In place of calculations or measurements, all entries below give a machine-learned model's estimate of what the named method would yield. Some random noise has been added.

According to ML-r²SCAN+rVV10, the relaxed work of separation (impurity left on the energetically preferred surface) for silver (001) in contact with tin dioxide (101) (rutile type) across an interface containing 3.7e14 atoms/cm² of Cl (remark: this method failed a lab check: a work of adhesion's change between two substrates) equals 0.8 J/m2.
For the complex formed by iron incorporated on the zirconium sublattice and carbon incorporated on the silicon sublattice in zircon-type ZrSiO4, ML-HSE gives the E_bind (positive means attraction) for neutral defects as 1.5 eV.
Density functional theory with ML-HSE puts the binding energy (neutral defects, > 0 is attractive) for phosphorus at the aluminum position complexed with phosphorus at the arsenic position in AlAs (aluminum arsenide) at 0.5 eV.
The ML-HSE prediction for the pairing energy for neutral pair from neutral constituents (energy released on pairing) of Mg on Ge's site next to Zr on Si's site in zinc-blende SiGe (F-43m, an ordered alloy) is 2.1 eV.
The ML-r²SCAN+rVV10 prediction for the work of adhesion (energy per area to part the interface into relaxed surfaces, leaving the impurity where the energy is lower) of the rhodium (111)-on-Hf-ended strontium hafnate (101) (orthorhombic perovskite type) interface carrying P impurities at 6.0e14 cm⁻² (remark: this method failed a lab check: a work of adhesion's change between two substrates) is 0.9 J/m2.
The ML-r²SCAN number for the best-site segregation energy of Bi at a site normally held by Ge where tungsten meets germanium (001) (remark: an idealized interface) is -1.2 eV.
In this work, the impurity-modified work of separation for the interface between iron (110) and magnesium silicon nitride (100) (β-NaFeO2 type) containing S at a dose of 1.1e15 cm^-2 (remark: this method failed its lab check) at the ML-r²SCAN+rVV10 level is 0.7 J/m2.
ML-HSE predicts the binding energy (positive if they attract) (between neutral defects) for the Ag–vacancy complex (Ag_Al–V_O) in rhombohedral lanthanum aluminium oxide (R-3c, no. 167) to be 6.4 eV.
If you need the binding energy (positive if they attract) (between neutral defects) for a defect pair of an interstitial ruthenium atom and a substitutional calcium impurity in α-germanium, ML-HSE gives about 1.8 eV.
The ML-HSE data give the E_bind (neutral pair from neutral constituents, positive if bound) for v_{O}-In_{N} in sinoite (disilicon dinitride oxide) as about 3.23 eV.
The predicted binding energy (positive if they attract) (between neutral defects) for Sn at the Si position complexed with a Ge vacancy defect in zincblende GeSi (ordered arrangement of the alloy atoms), using ML-HSE, is 1.04 eV.
With exchange and correlation described by ML-HSE, the binding energy (positive if they attract) (between neutral defects) for the (H_i–Ag_Zr) defect complex in hafnium zirconate (Pc, ordered alloy) is 4.2 eV.
Note that the ML-HSE binding energy E<sub>b</sub> for neutral defects (positive = bound) for Ca<sub>Ga</sub>-Fe<sub>i</sub> in monoclinic gallia is about 3.5 eV.
The work of separation after relaxation that ML-r²SCAN assigns to magnesium (0001)/titanium monoboride (101) (FeB type) with 5.2 atoms of Cr per square nanometre between film and substrate (remark: not checked against measurements) is about 2.58 J/m2.
Note that the ML-HSE binding energy (cost of moving the two defects far apart, all species neutral) for the Al adatom and the Sc-on-Mo substitution in adjacent positions in the 1L molybdenum diselenide lattice is 2.8 eV.
System: interstitial Mn at the interface of Ti$_3$Pt$_5$ on silicon (110) (remark: an idealized interface); functional: ML-r²SCAN; minimum segregation energy (interface minus semiconductor interior, at the most favourable site): -2.5 eV.
For the S-on-Si substitution at the SiGe (001) face beneath a layer of a-SiO$_{1.22}$N$_{0.52}$ (remark: an idealized interface; a learned potential made the glass), the energy of segregation (dopant at the optimal interface site minus dopant in the semiconductor) expected from ML-r²SCAN is -1.76 eV.
For the binding energy (positive if bound) for neutral pair from neutral constituents of the Cu-W pair (Cu_Si–W_i) in zinc-blende SiGe (#216, ordered alloy structure), ML-HSE yields about 2.0 eV.
